Estimates, from a fitted model

# ML-estimated bulk modulus [GPa]; ML-estimated thermal conductivity [W m⁻¹ K⁻¹]; ML-estimated highest phonon frequency [cm⁻¹]
Sm0.96La0.04 = 36.7 7.5 120
CrZr2Sb6 = 86 5.1 230
Al2Co5 = 165 39.4 350
Sn8RePr9Ba2 = 50.0 0.86 180
Nd0.25Pr0.75 = 30.2 9.2 120
YbMn2N0.1Sb1.9 = 44.3 2.94 270
In3Ni2Sm = 94 21.6 240
Fe0.6Rh0.4 (Fm-3m) = 179 53 250
SiC0.967Sn0.05Ni0.015 = 198 76 890
Pd1.53Mn0.47Si = 158 12.1 350
VTi4C5 = 250 31.6 690
Bi12Rh4Y = 72 4.56 180
SnBMo = 167 20.7 620
Ni4Sb10.7Sn1.3 = 87 19.9 220
Ga2Sm2SrS7 = 59 0.99 390
CoNa2BrO5 = 41.5 1.66 820